Values estimated by a neural network for known or invented materials (not simulated directly):

PbMo2S6 in C2/c, at 300 K by ML-DFT-r2SCAN => median lifetime of the phonons responsible for heat conduction 8.2 ps
Cs3La3Fe2S8Cl6 in P-1, at 300 K by ML-r2SCAN+rVV10 => median lifetime of the phonons responsible for heat conduction 8.9 ps
beryllium peroxide in P4/ncc, at 300 K by ML-r2SCAN+U => median lifetime of the phonons responsible for heat conduction 12.0 ps
distrontium divanadate in Fd-3m, at 300 K by ML-DFT-r2SCAN => median lifetime of the phonons responsible for heat conduction 0.84 ps
cadmium aluminum selenide in P-42m, at 300 K by ML-r2SCAN+rVV10 => median lifetime of the phonons responsible for heat conduction 28.0 ps
MgAl2Cd3Ag2S8 in C2, at 300 K by ML-DFT-r2SCAN => median lifetime of the phonons responsible for heat conduction 38.4 ps
yttrium orthoborate in P-1, at 300 K by ML-DFT-r2SCAN => median lifetime of the phonons responsible for heat conduction 6.0 ps
BiAlSO6 in P312, at 300 K by ML-DFT-r2SCAN => median lifetime of the phonons responsible for heat conduction 5.7 ps
K6Zr2Si3O15 in Cmc21, at 300 K by ML-DFT-r2SCAN => median lifetime of the phonons responsible for heat conduction 2.22 ps
RaInIO6 in P312, at 300 K by ML-DFT-r2SCAN => median lifetime of the phonons responsible for heat conduction 12.8 ps
Y2MgPdO6 in P21/c, at 300 K by ML-DFT-r2SCAN => median lifetime of the phonons responsible for heat conduction 12.8 ps
BaCu2Se2 in Fddd, at 300 K by ML-DFT-r2SCAN => median lifetime of the phonons responsible for heat conduction 5.3 ps
CoAsO3 in Pnma, at 300 K by ML-DFT-r2SCAN => median lifetime of the phonons responsible for heat conduction 5.3 ps
TiAl2Cr6SnS16 in P21, at 300 K by ML-DFT-r2SCAN => median lifetime of the phonons responsible for heat conduction 30.3 ps
AlV2BiIr6S16 in R3m, at 300 K by ML-DFT-r2SCAN => median lifetime of the phonons responsible for heat conduction 33.9 ps
Ag2CdGeS4 in P21/c, at 300 K by ML-DFT-r2SCAN => median lifetime of the phonons responsible for heat conduction 7.8 ps